Approximate values from a learned model for real and hypothetical materials:

Calculations on Au6IrGe (gold iridium germanide) [#166] with ML-DFT-r2SCAN yield a largest intraband plasma frequency of 5.72 eV.
Calculations on NaScP2O7 [P21] with ML-DFT-r2SCAN yield a mh* along c of 6.8 mₑ.
Calculations on Gd3Cr9P6O38 [#187] with ML-r2SCAN+U yield a r.m.s. Fermi speed of 0.609 ×10⁵ m/s.
With ML-DFT-r2SCAN, we obtain for intermetallic InTh4Nb2 [#40] a r.m.s. Fermi speed of 2.45 ×10⁵ m/s.